PdZn11In (C2/m, monoclinic)
functional: ML-DFT-r2SCAN
interband ε2 at 1.25 eV: 56.8

ZrLa6Mg2 (C2/m, monoclinic)
functional: ML-DFT-r2SCAN
shear sound velocity: 1.68 km/s

ScAl3P4 (Cm)
functional: ML-DFT-r2SCAN
refractive index anisotropy (Δn): 0.059

Ga2LaP3O12 (P6_3/m, hexagonal)
functional: ML-r2SCANh, of the electrons alone, at long wavelengths
refractive index anisotropy (Δn): 0.022

Pd4CoIr (C2/m, monoclinic)
functional: ML-DFT-r2SCAN
volumetric mass density: 13.2 g cm⁻³

Cd3CrO6 (P-42_1m, tetragonal)
functional: ML-r2SCAN+rVV10
Young modulus: 67 GPa

In5MoMn4 (P4/mmm, tetragonal)
functional: ML-DFT-r2SCAN
shear sound velocity: 2.28 km/s

YPd3Al9 (R32, rhombohedral)
functional: ML-DFT-r2SCAN
density of states at the Fermi energy: 0.168 per eV per atom

CaV3O8 (P2_1/m, monoclinic)
functional: ML-r2SCAN+U
E(next same-spin CB) − E(lowest CB): 0.02 eV

Li4Ge9Te20 (C2, monoclinic)
functional: ML-DFT-r2SCAN
cohesive energy Ec: 2.91 eV atom⁻¹

Mg2S3 (Pmna), at 300 K
functional: ML-r2SCAN+rVV10
constant-volume heat capacity: 1.88 MJ/(m³ K)

Sr6As2PS (P2_1/c, monoclinic)
functional: ML-r2SCAN+rVV10
bulk modulus: 37 GPa

PrCoB (P4/nmm, tetragonal)
functional: ML-DFT-r2SCAN
interband ε2 at 0.5 eV: 33.2

PtAg6Te (Cm)
functional: ML-DFT-r2SCAN
interband ε2 at 5 eV: 5.22

CaScMg2In4 (R-3m, rhombohedral)
functional: ML-DFT-r2SCAN
average imaginary part of the interband relative permittivity (800–2500 nm): 41.9

V6Zn7 (R-3m, rhombohedral)
functional: ML-DFT-r2SCAN
root-mean-square Fermi velocity: 2.11 ×10⁵ m/s

Y4Cu2AgAl (R-3m, rhombohedral)
functional: ML-DFT-r2SCAN
P-wave velocity VP: 4.41 km/s

TlGdMo2O8 (P-3m1, trigonal)
functional: ML-DFT-r2SCAN
valence band DOS mass: 7.5 m₀

Tl2PdP2O7 (C2/c, monoclinic)
functional: ML-r2SCAN shifted to the HSE06 gap
Δn at 589 nm: 0.087

Er3Cr4Re2 (Immm, orthorhombic)
functional: ML-DFT-r2SCAN
solar absorptivity of the opaque material: 42.5 %

SrGaH5 (P2_1, monoclinic)
functional: ML-DFT-r2SCAN
electronic dipole polarizability: 9.9 Å³ per formula unit

NaScMo2O8 (P-3m1)
functional: ML-DFT-r2SCAN
sum of IR intensities: 11623 km/mol

Fe2Ag2In (P4/mbm)
functional: ML-DFT-r2SCAN
lightness (L*): 81.3

SrHfTeO6 (P312, trigonal)
functional: ML-r2SCAN shifted to the HSE06 gap
Δn at 589 nm: 0.094